At the ML-RPBE level, the (110) surface of Sc6Ir5Au in Cmmm shows an adsorption energy of N by RPBE of -0.79 eV.
According to ML-r2SCAN with HSE06 band edges, ZrAs on 3C-SiC(110) (remark: this method failed a lab check) has an electron barrier of 0.57 eV.
According to ML-r2SCAN on a learned potential's paths, Zr hopping between interstitial positions in tetragonal zirconium cobalt phosphide Zr9Co2P4 in P4/mbm, #127 (path: the easiest) has a migration barrier of 0.72 eV.
According to ML-hybrid DFT (HSE06), monoclinic TlPuH2Br8 in C2, #5 has an estimated band gap of 1.52 eV.